Estimated by a model fitted to DFT

{"compound": "NiSb (0001) (P6_3/mmc) on Pd (100) (Fm-3m)", "method": "ML-r²SCAN+rVV10", "work of separation per unit area [J/m^2]": 3.68}
{"compound": "IrO2 (110) (P4_2/mnm) on Mo3Ge (100) (Pm-3n)", "method": "ML-r²SCAN+rVV10", "work of separation per unit area [J/m^2]": 3.63}
{"compound": "Sb (0001) in contact with W-terminated WC (0001)", "method": "ML-r²SCAN+rVV10", "remark": "this method has passed no lab check, and failed one on pairs that react", "interface separation energy [J/m^2]": 1.91}
{"compound": "ZnGeO3 (0001) (R-3) on ZnTe (111)B (F-43m)", "method": "ML-r²SCAN+rVV10", "work of separation per unit area [J/m^2]": 0.79}
{"compound": "TmAu (100) (Pm-3m) on Ti5Se4 (110) (I4/m)", "method": "ML-r²SCAN+rVV10", "work of separation per unit area [J/m^2]": 1.89}
{"compound": "NbAs (101) (I4_1md) on Pb (111) (Fm-3m)", "method": "ML-r²SCAN+rVV10", "work of separation per unit area [J/m^2]": 1.64}
{"compound": "CoSn2 (101) (I4/mcm) on MoTe2 (0001) (P6_3/mmc)", "method": "ML-r²SCAN+rVV10", "remark": "this method failed a lab check: work of separation", "work of separation per unit area [J/m^2]": 0.38}
{"compound": "MoC (11-20) (P-6m2) on Ni2Si (101) (Pnma)", "method": "ML-r²SCAN+rVV10", "work of separation per unit area [J/m^2]": 4.03}
{"compound": "NiB (110) (Cmcm) on InI (001) (Cmcm)", "method": "ML-r²SCAN+rVV10", "remark": "this method failed a lab check: work of separation", "work of separation per unit area [J/m^2]": 1.16}
{"compound": "HoRh (110) (Pm-3m) on Ni3C (10-14) (R-3c)", "method": "ML-r²SCAN+rVV10", "work of separation per unit area [J/m^2]": 3.84}
{"compound": "Ca2SnO4 (010) (Pbam) on Sb2Te3 (0001) (R-3m)", "method": "ML-r²SCAN+rVV10", "work of separation per unit area [J/m^2]": 0.43}
{"compound": "In (110) (I4/mmm) on SrPd2 (111) (Fd-3m)", "method": "ML-r²SCAN+rVV10", "work of separation per unit area [J/m^2]": 2.1}
{"compound": "Pm-3n Nb3Sn(110) on Fm-3m InTe(100)", "method": "ML-r²SCAN+rVV10", "work of separation per unit area [J/m^2]": 2.59}
{"compound": "TiSi (001) (Pnma) on Nb4AlC3 (0001) (P6_3/mmc)", "method": "ML-r²SCAN+rVV10", "work of separation per unit area [J/m^2]": 3.82}
{"compound": "Al3Sc (111) in contact with NaTaO3 (120)", "method": "ML-r²SCAN+rVV10", "remark": "this method failed a lab check: a work of adhesion's change between two substrates", "interface separation energy [J/m^2]": 1.1}
{"compound": "HfSiS (001) (P4/nmm) on NiSi3P4 (102) (I-42m)", "method": "ML-r²SCAN+rVV10", "remark": "this method failed a lab check: work of separation", "work of separation per unit area [J/m^2]": 0.28}